| compound | theory | n-type Schottky barrier height [eV] |
|---|---|---|
| Pb(001) on SrF2(111) (fluorite type) | ML-r2SCAN+rVV10 with HSE06 band edges | 3.50 |
| CoAl(110) on SnO2(100) (rutile type) | ML-r2SCAN+rVV10 with HSE06 band edges | -0.46 |
| Al(001) on Hf-ended SrHfO3(010) (orthorhombic perovskite structure) | ML-r2SCAN+rVV10 with HSE06 band edges | 1.74 |
| V(110) on V2O5(001) (shcherbinaite type) | ML-r2SCAN+rVV10 with HSE06 band edges | 0.31 |
| Sn(100) on KTaO3(110) (cubic perovskite structure) | ML-r2SCAN+rVV10 with HSE06 band edges | -0.53 |
| Nb(110) on LiF(001) (rock salt type) | ML-r2SCAN+rVV10 with HSE06 band edges | 5.07 |
| Al(111) on MgGa2O4(001) (spinel type) | ML-r2SCAN+rVV10 with HSE06 band edges | 0.73 |
| Au(111) on TiO2-terminated BaTiO3(001) (cubic perovskite type) | ML-r2SCAN+rVV10 with HSE06 band edges | 0.54 |
| Sb(0001) on MgAl2O4(001) (spinel type) | ML-r2SCAN+rVV10 with HSE06 band edges | 3.76 |
| Cd(0001) on LiF(110) (rock salt type) | ML-r2SCAN+rVV10 with HSE06 band edges | 5.78 |
| Tl(0001) on SrO(001) (rock salt structure) | ML-r2SCAN+rVV10 with HSE06 band edges | 2.30 |
| NiAl(110) on ZrO2-terminated BaZrO3(001) (cubic perovskite type) | ML-r2SCAN+rVV10 with HSE06 band edges | 1.47 |
| Ir(001) on La2SiO5(−101) (X1 oxyorthosilicate type) | ML-r2SCAN+rVV10 with HSE06 band edges | 3.43 |
| Re(0001) on Ga2O3(01−12) (corundum structure) | ML-r2SCAN+rVV10 with HSE06 band edges | 1.29 |
| TiAl(101) on LiF(001) (rock salt type) | ML-r2SCAN+rVV10 with HSE06 band edges | 5.19 |
| Rh(111) on CaTiO3(001) (orthorhombic perovskite type) | ML-r2SCAN+rVV10 with HSE06 band edges | 0.51 |
| Bi(0001) on ScPO4(100) (zircon structure) | ML-r2SCAN+rVV10 with HSE06 band edges | 1.91 |
| Ir(111) on PbO(001) (litharge type) | ML-r2SCAN+rVV10 with HSE06 band edges | 0.80 |
| Pt(001) on LaPO4(001) (monazite type) | ML-r2SCAN+rVV10 with HSE06 band edges | 4.17 |
| Zr(0001) on ZnAl2O4(001) (spinel type) | ML-r2SCAN+rVV10 with HSE06 band edges | 1.58 |
| Bi(0001) on CdF2(111) (fluorite structure) | ML-r2SCAN+rVV10 with HSE06 band edges | 0.45 |
| Au(111) on CuAlO2(01−12) (delafossite type) | ML-r2SCAN+rVV10 with HSE06 band edges | 2.04 |
| Nb(110) on ThO2(110) (fluorite type) | ML-r2SCAN+rVV10 with HSE06 band edges | 1.92 |
| K(110) on LaAlO3(10−10) (rhombohedral perovskite type) | ML-r2SCAN+rVV10 with HSE06 band edges | 0.60 |
| Al(001) on LaScO3(010) (orthorhombic perovskite type) | ML-r2SCAN+rVV10 with HSE06 band edges | 2.15 |
| Ni(111) on CaWO4(112) (scheelite type) | ML-r2SCAN+rVV10 with HSE06 band edges | 1.42 |
| Rh(001) on In2O3(11−20) (corundum structure) | ML-r2SCAN+rVV10 with HSE06 band edges | -0.25 |
| Ni(111) on YAlO3(010) (orthorhombic perovskite type) | ML-r2SCAN+rVV10 with HSE06 band edges | 4.12 |
| Cu(111) on SiO2(0001) (quartz structure) | ML-r2SCAN+rVV10 with HSE06 band edges | 2.65 |
| CuZn(110) on Si2N2O(110) (sinoite type) | ML-r2SCAN+rVV10 with HSE06 band edges | 4.17 |
| Cu(111) on HfGeO4(112) (scheelite type) | ML-r2SCAN+rVV10 with HSE06 band edges | 2.96 |